Surrogate-model predictions

Q: What does ML-HSE06 give for the nearest-neighbour configuration of an extra C atom between lattice sites and interstitial K in wurtzite GaN?
A: The binding energy for E_F pinned at the conduction band's bottom is 1.15 eV.

Task: estimate the ML-predicted HSE06 result for the nearest-neighbour pair of Be on the Si sublattice and a single Cl atom replacing C in 3C-SiC.
Answer: binding energy associated with Be_Si(-2) + Cl_C(+1) → Be_Si–Cl_C(-1) 3.13 eV

Q: What does ML-predicted HSE06 give for barium on the aluminum site paired with magnesium at an aluminum site in wurtzite AlN?
A: The binding energy (Fermi level at mid-gap) is -0.46 eV.

Q: What does estimated HSE06 give for the Na_Hf-H_i complex in monoclinic HfO2?
A: The binding energy (positive if they attract) (Na_Hf(-1) + H_i(+1) → Na_Hf–H_i(0)) is 0.87 eV.

Q: What does ML-predicted HSE06 give for a single Li interstitial paired with Na at an interstitial site at nearest-neighbour distance in diamond?
A: The binding energy evaluated at mid-gap is -0.59 eV.

Task: estimate the estimated HSE06 result for a nearest-neighbor pair of Zr substituting for B and Cd at a B site in hexagonal BN.
Answer: Fermi-level-dependent binding energy at the conduction band's bottom 0.12 eV

Q: What does estimated HSE06 give for F in place of one Ge atom next to Sn at a Ge site in α-Ge?
A: The binding energy (positive if they attract) (F_Ge(-1) + Sn_Ge(0) → F_Ge–Sn_Ge(-1)) is 0.74 eV.

Task: estimate the ML-predicted HSE06 result for lutetium substituting for gallium next to substitutional zinc on the gallium sublattice in zinc-blende GaAs.
Answer: binding energy (positive if they attract) (Lu_Ga(0) + Zn_Ga(-1) → Lu_Ga–Zn_Ga(-1)) 0.03 eV

Q: What does surrogate HSE06 give for substitutional As on the O site and In at a site normally held by Sn on neighbouring sites in rutile SnO2?
A: The binding energy of the 0 complex is 0.76 eV.

Task: estimate the ML-HSE06 result for a complex of the In-on-Mo substitution and the Lu-on-Mo substitution at nearest-neighbour separation in 2H-MoS2.
Answer: binding energy of the neutral pair 0.03 eV

Q: What does surrogate HSE06 give for a single W atom replacing Zr adjacent to Si at a site normally held by Zr in monoclinic ZrO2 (space group P21/c)?
A: The binding energy with pair and constituents neutral is 0.13 eV.

Q: What does estimated HSE06 give for Na occupying one Si site directly beside a single N atom replacing Si in beta-Si3N4?
A: The pair binding energy at total charge -2 is 2.27 eV.